According to ML-r2SCAN and r2SCAN+rVV10, Br2 Mg1 (Pbca) has a static permittivity of 6.7.
At the ML-r2SCAN meta-GGA level, F3 In1 O2 Rb4 (R-3m) shows a static permittivity of 8.4.
According to ML-r2SCAN meta-GGA, Au2 Cd1 O4 (I4_1/a) has a static permittivity of 11.4.
According to ML-r2SCAN meta-GGA, Au2SiS3 (P-1) has a static permittivity of 6.9.
At the ML-r2SCAN and r2SCAN+rVV10 level, K2 S1 (Pnma) shows a static permittivity of 7.6.
According to ML-HSE06 hybrid DFT, Ho2MgTiO6 (P21/c) has a static permittivity of 23.6.
According to ML-r2SCAN meta-GGA, Be2 Mg1 Se3 (Cmc2_1) has a static permittivity of 7.6.
According to ML-r2SCAN meta-GGA, La1 O23 P3 V2 W3 (P-3m1) has a static permittivity of 14.8.
At the ML-r2SCAN and r2SCAN+rVV10 level, Ca1 F3 H3 O1 (Pnma) shows a static permittivity of 6.7.
According to ML-r2SCAN meta-GGA, Ni6Os2RuO12 (C2/m) has a static permittivity of 13.8.
At the ML-HSEsol level, Ca1 Na2 S4 Sn1 (Pnma) shows a static permittivity of 9.0.
According to ML-r2SCAN meta-GGA, Al1 N4 Sc2 Y1 (Pm) has a static permittivity of 21.9.
According to ML-r2SCAN, with HSE06's ε∞, Gd1 O8 Sn1 Ta1 Th1 (P4) has a static permittivity of 26.8.
According to ML-r2SCAN and r2SCAN+rVV10, Cs3Nd3Ge3Se4S8 (P-4m2) has a static permittivity of 10.1.
According to ML-r2SCAN meta-GGA, Al1 La2 O6 Sc1 (I4/m) has a static permittivity of 29.3.
According to ML-HSE06 hybrid DFT, Al1 Ca2 N4 Ta1 (I-4) has a static permittivity of 12.0.